These calculated values have been blurred a little, so none is exact

According to approximate hybrid DFT (HSE06), the Cl–Cl complex (Cl_O–Cl_O) in cuprite dicopper oxide has a (-1/-2) CTL above the VBM of 1.23 eV.
At the approximate hybrid DFT (HSE06) level, the Ta–Mg complex (Ta_Hf–Mg_Hf) in monoclinic hafnium dioxide shows a (-1/-2) CTL below the CBM of 0.75 eV.
At the approximate DFT (r2SCAN) level, diffusion of interstitial Ni in rhombohedral lanthanum aluminum oxide (2+ charge state) (remark: At the highest saddle the closed shell isn't the lowest electronic state; If the spin changes on the way, to 2 unpaired electrons, the barrier in r2SCAN could be as low as 2.36 eV; If the spin changes on the way, to 2 unpaired electrons, the barrier in HSE06 could be as low as 2.08 eV) shows a migration barrier along [1 2 -1] of 2.64 eV.
At the approximate DFT (r2SCAN) level, the In–vacancy pair moving on the Zn sublattice in zinc-blende ZnS (1- charge state) shows a 3D migration barrier of 1.44 eV.
At the approximate hybrid DFT (HSE06) level, the Mg–Mg complex (Mg_B–Mg_B) in h-boron nitride (remark: Mg_B–Mg_B can rearrange into a lower defect) shows a binding energy (Mg_B[-1] + Mg_B[-1] → (Mg_B–Mg_B)[-2], energy released on pairing) of 0.6 eV.
At the approximate hybrid DFT (HSE06) level, the Y–W complex (Y_Zr–W_Hf) in ordered Hf0.5Zr0.5O2 (space group Pc, monoclinic) (compositionally ordered alloy) (remark: some electrons of W_Hf–Y_Zr(-4) may be the host's own) shows a (-3/-4) CTL below the CBM of 0.41 eV.
According to approximate hybrid DFT (HSE06), the Hf–Be complex (Hf_Ga–Be_Ga) in β-gallia (space group C2/m, monoclinic) has a binding energy (Be_Ga[0] + Hf_Ga[+1] → (Be_Ga–Hf_Ga)[+1], energy released on pairing) of 0.18 eV.
According to approximate hybrid DFT (HSE06), an oxygen–magnesium divacancy (V_O–V_Mg) in periclase (magnesia) has a (-1/-2) CTL above the VBM of 4.93 eV.